Predictions of a model fitted to DFT for possibly hypothetical materials (not calculations).

Au(110) [Fm-3m] contact to CaAgAs(10-10) [P-62m] by ML-r2SCAN+rVV10 with HSE06 band edges (remark: this method failed a lab check) => n-type SBH 0.22 eV